formula, symmetry, theory, result
Zr8Co3Cu, C222, ML-DFT-r2SCAN, T_CW 108 K
Ca2Nb3Ge4, P21/c, ML-DFT-r2SCAN, reflectance at 650 nm 47.6 %
GdAlWO6, Pna21, ML-DFT-HSE06, volume per atom 11.0 Å^3/atom
InNb2F11, Ibam, ML-DFT-r2SCAN, effective electron mass in the c direction 5.4 m0
CoInZr, I4mm, ML-DFT-r2SCAN, CIE L* 76.9
Mn3Nb16TlTe8S24, P63/mmc, ML-DFT-r2SCAN, modulus of the electron spin polarization P(E_F) 3.9 %
La2Pd3PtSn2, P3m1, ML-DFT-r2SCAN, reflectance at 450 nm 38.8 %
YSnSe, I4/mmm, ML-r2SCAN+rVV10, λ_dip (reflectance) 491 nm